Machine-learning estimates, not calculations

surrogate r2SCAN run on Si (Fd-3m), +2 state of Cd atom at an interstitial site, diamond-cubic finished: migration energy = 0.51 eV